Machine-learning estimates for known or invented materials (not calculations).

C5H4O3N2 [Cmc21]; ML-r2SCAN; effective longitudinal optical phonon frequency: 55.5 meV
ScGaO3 [R-3c]; ML-r2SCAN; effective longitudinal optical phonon frequency: 76.1 meV
Mn2Si2As9C3O24 [P21/c]; ML-r2SCAN+U; effective longitudinal optical phonon frequency: 59.6 meV
Sm2Gd4Se3O6 [C2/c]; ML-r2SCAN; effective longitudinal optical phonon frequency: 41.0 meV
Na4Pa2O7 [P-1]; ML-r2SCAN; effective longitudinal optical phonon frequency: 59.5 meV
Lu2HfO4S [R-3m]; ML-r2SCAN; effective longitudinal optical phonon frequency: 58.7 meV
Al5In13Ga2Sb12As8 [P1]; ML-r2SCAN+rVV10 and r2SCAN; effective longitudinal optical phonon frequency: 25.3 meV
Ba3Zn4SeO16 [P-4m2]; ML-r2SCAN; effective longitudinal optical phonon frequency: 38.3 meV
Fr2PtF6 [P-3m1]; ML-r2SCAN; effective longitudinal optical phonon frequency: 19.3 meV
Nb2Co2GaSb [I-42d]; ML-r2SCAN; effective longitudinal optical phonon frequency: 39.2 meV
SrGaSnH [P3m1]; ML-r2SCAN; effective longitudinal optical phonon frequency: 35.6 meV
In5As5P3S2 [P21/c]; ML-r2SCAN; effective longitudinal optical phonon frequency: 19.8 meV
KPrCdTe3 [Cmcm]; ML-r2SCAN+rVV10 and r2SCAN; effective longitudinal optical phonon frequency: 17.5 meV
K6GdYAs2S11 [Fdd2]; ML-r2SCAN+rVV10 and r2SCAN; effective longitudinal optical phonon frequency: 26.5 meV
Mg6PbO8 [Fm-3m]; ML-r2SCAN; effective longitudinal optical phonon frequency: 75.1 meV
Zn3Cd3Ge3S14 [I-4]; ML-r2SCAN; effective longitudinal optical phonon frequency: 26.3 meV